## Ni(001) on SrO(001) (rock salt structure)
ML-r2SCAN+rVV10 with HSE06 band edges results
electron barrier: 2.1 eV

## La2NiRh3Ga4 (P-4m2)
ML-r2SCAN results
plasma frequency: 3.9 eV

## LuBeGaO4 (R3m)
ML-r2SCANh results
electronic permittivity: 3.5

## Y2Sr3(O2)4 (C2/c)
ML-r2SCAN results
electronic permittivity by r2SCAN: 3.4

## (001)-oriented AlTaS4 surface (No. 60)
ML-r2SCAN+rVV10 results
surface energy: 0.2 J/m2

## Ag(001) on a KMgF3(110) substrate
ML-r2SCAN+rVV10 results
remark: this method failed a lab check
work of separation: 0.5 J/m²

## R-3m NaYS2(0001) on P3221 SiO2(10-10)
ML-r2SCAN+rVV10 with HSE06 band edges results
valence offset (film less substrate): 3.1 eV

## CaMg2Sb2 (No. 164), aluminum substitutional on magnesium, growth conditions most conducive to defect formation
ML-r2SCAN+rVV10 with HSE06 band edges results
remark: further charges may be stable
formation energy with Fermi level in mid gap: 0.3 eV

## Bi0.5La0.5LuO3/Ca0.5Ba0.5TiO3 heterostructure, coherently strained to (001)-oriented LaAl0.75Sc0.25O3
an ML model of a dielectric-dependent hybrid+SOC results
remark: this method failed a lab check
hole barrier from the first layer into the second: 1.1 eV

## lanthanum oxyselenide (No. 194)
ML-r2SCAN results
remark: without LO-TO splitting
top optical phonon: 437 cm-1

## NaCu7In8S16 (No. 82)
ML-r2SCAN results
electronic permittivity: 8

## amorphous Si64Mg18Al18 oxide
ML-r2SCAN+rVV10 results
remark: a learned potential made the glass
Young's modulus: 82 GPa

## NiAl(110) on an anatase-type TiO2(001) substrate
ML-r2SCAN+rVV10 with HSE06 band edges results
electron barrier: 0.1 eV

## In0.1875Al0.6875Ga0.125As0.375P0.625/GaAs heterostructure, coherently strained to (001)-oriented In0.3125Al0.6875P
ML-HSE06+SOC results
remark: this method failed a lab check
electron barrier from the first layer into the second: 0.0 eV

## amorphous 59SiO2·41GeO2
ML-r2SCAN with HSE06's shift results
remark: a learned potential made the glass; this method failed a lab check
predicted Tauc gap: 5.8 eV

## a-Ge6Sb55Te39
ML-r2SCAN+rVV10 results
remark: a learned potential made the glass
density: 6.0 g/cm³

## Li3Ga7Te14Au4 (Pm)
ML-r2SCAN+rVV10 results
static permittivity: 15

## Sr8Ca12Ce15Pu5N40 (R-3m)
ML-HSE06 results
electronic permittivity: 7.5

## FrFe2Cl8 (C2/m)
ML-r2SCAN+U+rVV10 results
plasma frequency: 1.0 eV

## cubic BaTe(100)/tetragonal ZrO2(001) stack
ML-r2SCAN+rVV10 with HSE06 band edges results
valence offset (film less substrate): 3.6 eV

## IrTeSe (No. 198)
ML-r2SCAN+rVV10 results
bulk modulus: 134 GPa

## Hf4V6ZnSn4C8 (P2/m), (001) surface
ML-r2SCAN results
work function: 4.7 eV

## single-layer MoTe2/a-B2Sr2O5 interface
ML-r2SCAN with hybrid band edges results
remark: a learned potential made the glass; this method failed a lab check
electron barrier: 3.1 eV

## I-4 Cu2ZnSnSe4(100) on I4/mmm Ca4P2O(001)
ML-r2SCAN+rVV10 with HSE06 band edges results
valence offset (film less substrate): 0.0 eV

## SrPd2Ti5 (Immm)
ML-r2SCAN results
shear modulus: 37 GPa

## amorphous 44.4In2O3·38.7ZnO·16.9Ga2O3
ML-r2SCAN+rVV10 results
remark: a learned potential made the glass
Young's modulus: 106 GPa

## Li3Mg4Ni (P4/mmm), (102) surface
ML-r2SCAN results
surface energy: 0.8 J/m2

## (11-21)-oriented Y6In2Al surface (No. 189)
ML-r2SCAN results
work function: 3.4 eV

## Ag3Sc(PO4)2 (C2/m)
ML-r2SCAN results
mean electron mass: 0.5 m_e

## SrCaMn2Sn2Te6 (Cmcm)
ML-r2SCAN+rVV10 and PBEsol+U results
static permittivity: 45

## Na2Pb3Br8 (No. 2)
ML-HSEsol results
predicted band gap: 3.8 eV

## double-layer CrI3
ML-r2SCAN+rVV10 results
remark: this method failed a lab check
work of separation: 0.21 J/m²